According to ML-r2SCAN meta-GGA, amorphous Si86Lu14 oxide (remark: a learned potential made the glass) has a static relative permittivity ε$_r$ of 5.0.

At the ML-r2SCAN meta-GGA level, amorphous Al55Si31La14 oxide (remark: a learned potential made the glass) shows a static relative permittivity ε$_r$ of 9.

According to ML-r2SCAN meta-GGA, a-Ga$_{0.59}$In$_{0.41}$O$_{1.5}$ (remark: a learned potential made the glass) has a static relative permittivity ε$_r$ of 13.

According to ML-r2SCAN meta-GGA, a-Si$_{0.54}$B$_{0.37}$Zr$_{0.09}$O$_{1.815}$ (remark: a learned potential made the glass) has a static relative permittivity ε$_r$ of 4.4.

At the ML-r2SCAN meta-GGA level, SiO2–La2O3–ZrO2 glass (90.1 mol% SiO2, 4.7 mol% La2O3, 5.2 mol% ZrO2) (remark: a learned potential made the glass) shows a static relative permittivity ε$_r$ of 5.5.

According to ML-r2SCAN meta-GGA, a-In$_{0.55}$Sn$_{0.38}$Ga$_{0.07}$O$_{1.69}$ (remark: a learned potential made the glass) has a static relative permittivity ε$_r$ of 15.

At the ML-r2SCAN meta-GGA level, a-Al$_{0.39}$Si$_{0.33}$Ba$_{0.28}$O$_{1.525}$ (remark: a learned potential made the glass) shows a static relative permittivity ε$_r$ of 9.

According to ML-r2SCAN meta-GGA, amorphous N66Ge24La10 oxide (remark: a learned potential made the glass) has a static relative permittivity ε$_r$ of 8.

According to ML-r2SCAN meta-GGA, a-Si$_{0.43}$Al$_{0.22}$Sr$_{0.19}$B$_{0.16}$O$_x$N$_y$ (N/(N+O) = 0.58) (remark: a learned potential made the glass) has a static relative permittivity ε$_r$ of 9.

At the ML-r2SCAN meta-GGA level, a-Lu$_{0.69}$Ti$_{0.31}$O$_{1.655}$ (remark: a learned potential made the glass) shows a static relative permittivity ε$_r$ of 18.

At the ML-r2SCAN meta-GGA level, a-Hf$_{0.88}$Sr$_{0.12}$O$_{1.88}$ (remark: a learned potential made the glass) shows a static relative permittivity ε$_r$ of 18.

At the ML-r2SCAN meta-GGA level, a-Ti$_{0.81}$Zr$_{0.19}$O$_2$ (remark: a learned potential made the glass) shows a static relative permittivity ε$_r$ of 30.